Machine-learning estimates, not calculations

formula  space group  case  theory  result
zinc-blende AlAs  -  I on As's site next to interstitial Na  estimated HSE06  binding energy (positive if they attract) (Fermi level at the conduction band's bottom) 0.27 eV
rhombohedral LaAlO3  R-3c  C occupying one O site in the first coordination shell of the Nb-on-Al substitution  estimated HSE06  fixed-charge binding energy (q = +2) 0.81 eV
alpha-quartz SiO2  -  S on O's site next to interstitial F  ML-HSE06  binding energy for S_O(+1) + F_i(0) → S_O–F_i(+1) 3.21 eV
α-Al2O3  -  nearest-neighbour configuration of B substituting for Al and a single Mo atom replacing Al  ML-predicted HSE06  binding energy with the Fermi level at the conduction band's bottom 0.49 eV
hafnon, HfSiO4  -  W_Si substitution beside a N_O substitution  ML-HSE06  binding energy associated with N_O(-1) + W_Si(+2) → N_O–W_Si(+1) 2.21 eV
InGaZnO4  P2/m  complex of Be in place of one Zn atom and In substituting for O, an ordered alloy  estimated HSE06  neutral binding energy 1.07 eV
β-Si3N4  P63/m  tin replacing a silicon atom next to titanium in place of one silicon atom  ML-estimated HSE06  binding energy (attraction positive) for Sn_Si(0) + Ti_Si(-1) → Sn_Si–Ti_Si(-1) 0.01 eV
wurtzite ZnO  -  Be on Zn's site next to S on O's site  ML-HSE06  binding energy (positive if they attract) (between neutral defects) 0.25 eV